Surrogate-model predictions

Compound & Symmetry & System & Functional & Result \\
\hline
monoclinic ZrO2 & P21/c & Ti-on-Zr substitution with a single P atom replacing O as its nearest neighbour & ML-HSE06 & binding energy for P_O(+7) + Ti_Zr(0) → P_O–Ti_Zr(+7) 1.07 eV \\
α-quartz SiO2 & - & complex of one Ag atom in place of a host Si atom and Al substituting for Si at nearest-neighbour separation & ML-HSE06 & binding energy of the -3 complex -1.17 eV \\